Learned estimates of DFT results for known or invented materials.

Formula & Functional & Conduction offset (film less substrate) [eV] \\
\hline
Fd-3m C(100) on P63/mmc AgCoO2(0001) & ML-r²SCAN+rVV10 with HSE06 band edges & 2.25 \\
Cmc21 Rb2Se3(010) on I-42d CuAlTe2(001) & ML-r²SCAN+rVV10 with HSE06 band edges & -0.49 \\
C2/c Ba2ZnO3(001) on Pm-3m Sr3BiN(110) & ML-r²SCAN+rVV10 with HSE06 band edges & 0.35 \\
P4/nmm SrTiN2(001) on R-3m RbLaO2(10-14) & ML-r²SCAN+rVV10 with HSE06 band edges & -0.99 \\
Fm-3m LiCl(100) on P-3m1 SrZn2P2(0001), lattice match 2 & ML-r²SCAN+rVV10 with HSE06 band edges & 2.95 \\
Cmc21 ZrGeTe4(010) on F-43m InP(110), lattice match 2 & ML-r²SCAN+rVV10 with HSE06 band edges & -0.16 \\
Fm-3m LiF(100) on Fd-3m MgAl2O4(110), lattice match 2 & ML-r²SCAN+rVV10 with HSE06 band edges & 2.02 \\
Fm-3m NaF(100) on P42/mnm SnO2(110), fit 3 & ML-r²SCAN+rVV10 with HSE06 band edges & 4.42 \\